Predictions of a model fitted to DFT (not calculations).

[ML-r²SCAN with HSE06's shift] amorphous Hf74Al23Ta3 oxide (remark: a learned potential made the glass; this method failed a lab check): estimated optical band gap E_g from the Tauc plot = 5.40 eV
[ML-r²SCAN with HSE06's shift] amorphous La55Ti45 oxide (remark: a learned potential made the glass; this method failed a lab check): estimated optical band gap E_g from the Tauc plot = 4.60 eV
[ML-r²SCAN with HSE06's shift] amorphous Sn39Bi9Se35Te17 (remark: a learned potential made the glass; this method failed a lab check): estimated optical band gap E_g from the Tauc plot = 0.68 eV
[ML-r²SCAN with HSE06's shift] amorphous Ge0.79B0.21O1.378N0.345 (remark: a learned potential made the glass; this method failed a lab check): estimated optical band gap E_g from the Tauc plot = 4.09 eV
[ML-r²SCAN with HSE06's shift] amorphous Sb18Se51S31 (remark: a learned potential made the glass; this method failed a lab check): estimated optical band gap E_g from the Tauc plot = 1.40 eV
[ML-r²SCAN with HSE06's shift] amorphous Ge27As31S42 (remark: a learned potential made the glass; this method failed a lab check): estimated optical band gap E_g from the Tauc plot = 1.38 eV
[ML-r²SCAN with HSE06's shift] amorphous Ge23Se58Ga19 (remark: a learned potential made the glass; this method failed a lab check): estimated optical band gap E_g from the Tauc plot = 1.49 eV
[ML-r²SCAN with HSE06's shift] amorphous 64.7La2O3-27.5Ta2O5-3.9Nb2O5-3.9TeO2 (mol%) (remark: a learned potential made the glass; this method failed a lab check): estimated optical band gap E_g from the Tauc plot = 4.86 eV
[ML-r²SCAN with HSE06's shift] amorphous Zr70La30 oxynitride with 25% N (remark: a learned potential made the glass; this method failed a lab check): estimated optical band gap E_g from the Tauc plot = 3.48 eV
[ML-r²SCAN with HSE06's shift] amorphous Al46Hf29Si25 oxide (remark: a learned potential made the glass; this method failed a lab check): estimated optical band gap E_g from the Tauc plot = 6.01 eV
[ML-r²SCAN with HSE06's shift] amorphous Si0.75Y0.25O1.12N0.503 (remark: a learned potential made the glass; this method failed a lab check): estimated optical band gap E_g from the Tauc plot = 5.03 eV
[ML-r²SCAN with HSE06's shift] amorphous Pb31In10Se59 (remark: a learned potential made the glass; this method failed a lab check): estimated optical band gap E_g from the Tauc plot = 1.25 eV
[ML-r²SCAN with HSE06's shift] amorphous As15Sb15Te70 (remark: a learned potential made the glass; this method failed a lab check): estimated optical band gap E_g from the Tauc plot = 0.57 eV
[ML-r²SCAN with HSE06's shift] amorphous Sb40Ge41Se19 (remark: a learned potential made the glass; this method failed a lab check): estimated optical band gap E_g from the Tauc plot = 0.27 eV
[ML-r²SCAN with HSE06's shift] amorphous 20.5Ta2O5-39.8PbO-39.8ZrO2 (mol%) (remark: a learned potential made the glass; this method failed a lab check): estimated optical band gap E_g from the Tauc plot = 3.99 eV
[ML-r²SCAN with HSE06's shift] amorphous Si16As7In77 (remark: a learned potential made the glass; this method failed a lab check): estimated optical band gap E_g from the Tauc plot = 0.71 eV
[ML-r²SCAN with HSE06's shift] Si–Mg–O–N glass (36.9 at.% Si, 6 at.% Mg, 12 at.% O and 45.1 at.% N) (remark: a learned potential made the glass; this method failed a lab check): estimated optical band gap E_g from the Tauc plot = 4.76 eV
[ML-r²SCAN with HSE06's shift] amorphous Lu82Si18 oxide (remark: a learned potential made the glass; this method failed a lab check): estimated optical band gap E_g from the Tauc plot = 5.33 eV
[ML-r²SCAN with HSE06's shift] amorphous Sn58Na35As7 oxide (remark: a learned potential made the glass; this method failed a lab check): estimated optical band gap E_g from the Tauc plot = 2.71 eV
[ML-r²SCAN with HSE06's shift] amorphous Al11Te35Se54 (remark: a learned potential made the glass; this method failed a lab check): estimated optical band gap E_g from the Tauc plot = 0.85 eV
[ML-r²SCAN with HSE06's shift] amorphous 78.2SiO2-14.9Al2O3-6.9ZnO (mol%) (remark: a learned potential made the glass; this method failed a lab check): estimated optical band gap E_g from the Tauc plot = 6.01 eV
[ML-r²SCAN with HSE06's shift] amorphous Hf42Ti39La19 oxide (remark: a learned potential made the glass; this method failed a lab check): estimated optical band gap E_g from the Tauc plot = 4.38 eV
[ML-r²SCAN with HSE06's shift] amorphous Sb24As14Se62 (remark: a learned potential made the glass; this method failed a lab check): estimated optical band gap E_g from the Tauc plot = 1.39 eV
[ML-r²SCAN with HSE06's shift] amorphous 81.5SiO2-8.7K2O-9.8ZrO2 (mol%) (remark: a learned potential made the glass; this method failed a lab check): estimated optical band gap E_g from the Tauc plot = 6.01 eV